Q: What does ML-r2SCAN give for Hf3Ti2Bi4 (C2/m)?
A: The interband contribution to ε_2 at 1 eV is 29.

Task: estimate the ML-r2SCAN result for IrPtCuSn (F-43m).
Answer: interband contribution to ε_2 at 1 eV 21

Q: What does ML-r2SCAN give for Fe3Pt2Al (P2/m)?
A: The interband contribution to ε_2 at 1 eV is 34.

Task: estimate the ML-r2SCAN result for ordered La3Al2.625In0.375Sn2Pt (P-62m).
Answer: interband contribution to ε_2 at 1 eV 28

Q: What does ML-r2SCAN give for Sr2Ir4GaSn3 (P-4m2)?
A: The interband contribution to ε_2 at 1 eV is 35.

Q: What does ML-r2SCAN give for Ca3La2Sn9BiAs (P-62m)?
A: The interband contribution to ε_2 at 1 eV is 39.

Q: What does ML-r2SCAN give for LaNiAgAl2 (P4/nmm)?
A: The interband contribution to ε_2 at 1 eV is 31.

Q: What does ML-r2SCAN give for TiCoRhIn (F-43m)?
A: The interband contribution to ε_2 at 1 eV is 21.

Q: What does ML-r2SCAN give for SrRh5 (P4/mmm)?
A: The interband contribution to ε_2 at 1 eV is 57.

Q: What does ML-r2SCAN give for Ti3Rh5P4 (Pm)?
A: The interband contribution to ε_2 at 1 eV is 28.

Q: What does ML-r2SCAN give for YHf2Cu4Ca4 (Immm)?
A: The interband contribution to ε_2 at 1 eV is 31.

Task: estimate the ML-r2SCAN result for Er3HfN4 (Cmmm).
Answer: interband contribution to ε_2 at 1 eV 0.7

Task: estimate the ML-r2SCAN result for IrB2Al6 (Immm).
Answer: interband contribution to ε_2 at 1 eV 19

Q: What does ML-r2SCAN give for YCr2 (Fd-3m)?
A: The interband contribution to ε_2 at 1 eV is 31.

Q: What does ML-r2SCAN+rVV10 give for CdMg2Ga (Pmmn)?
A: The interband contribution to ε_2 at 1 eV is 54.

Task: estimate the ML-r2SCAN result for Zr4AuGeMn2 (P-6m2).
Answer: interband contribution to ε_2 at 1 eV 42